ML-DFT (r2SCAN) gives AlLaPd₄Sn₂ (R3̄m) a shear-wave speed cs of 1.92 km s⁻¹.
ML-DFT (r2SCAN) predicts that Sr2Pd(CN)4Cl2 (P21/c) has a shear-wave speed cs of 2.08 km s⁻¹.
ML-DFT (r2SCAN) predicts that NaPdTeZr (I4̄m2) has a shear-wave speed cs of 1.87 km s⁻¹.
ML-DFT (r2SCAN) gives Cu₁₃FHf₃Mg₃Pd₄ (C2/m) a shear-wave speed cs of 2.32 km s⁻¹.